Surrogate-model predictions

formula  functional  remark  work of separation [J/m²]
tetragonal Sn(110) on hexagonal MoSe2(0001)  estimated r²SCAN+rVV10  this method failed a lab check: work of separation  0.4
tetragonal Nb3B2(100) on trigonal Ta2C(10-10)  estimated r²SCAN+rVV10  -  5.51
I41/amd TbVO4(110) on F-43m CuI(110)  estimated r²SCAN+rVV10  -  0.37
orthorhombic CuSe2(010) on cubic CuI(110)  estimated r²SCAN+rVV10  this method failed a lab check: work of separation  0.37
orthorhombic RuB2(100) on rhombohedral RbErS2(0001)  estimated r²SCAN+rVV10  this method failed a lab check: work of separation  0.37
trigonal BeF2(10-11) on cubic Na2S(110)  estimated r²SCAN+rVV10  -  1.25
trigonal PtTe2(0001) on orthorhombic CaTi2O4(010)  estimated r²SCAN+rVV10  -  1.16
tetragonal Nb3B2(110) on cubic KCl(100)  estimated r²SCAN+rVV10  this method failed a lab check: work of separation  0.64